Estimates for ideal, clean interfaces

- CuS2(100)/Rb2O(111) junction: surrogate r2SCAN+rVV10 (remark: this method failed a lab check: work of separation) work of separation (WoS) 0.6 J/m^2
- Ag2GeO3(001)/Ag2O(100) junction: surrogate r2SCAN+rVV10 work of separation (WoS) 1.6 J/m^2
- Tl(0001) on NiGe(111): surrogate r2SCAN+rVV10 (remark: this method has passed no lab check, and failed one on pairs that react) interfacial cleavage energy 1.2 J/m^2
- CuAl2(211)/PtSe2(0001) junction: surrogate r2SCAN+rVV10 work of separation (WoS) 0.8 J/m^2
- Cu3Al(001)/PtTe(0001) junction: surrogate r2SCAN+rVV10 work of separation (WoS) 1.2 J/m^2
- Nb3Au(110)/orthorhombic BiVO4(010) junction: surrogate r2SCAN+rVV10 (remark: this method failed a lab check: work of separation) work of separation (WoS) 2.7 J/m^2
- WB2(10-12)/TiAlN2(110) [rock salt (100)] junction: surrogate r2SCAN+rVV10 work of separation (WoS) 2.6 J/m^2
- HfSe3(001)/GaP(110) junction: surrogate r2SCAN+rVV10 work of separation (WoS) 0.4 J/m^2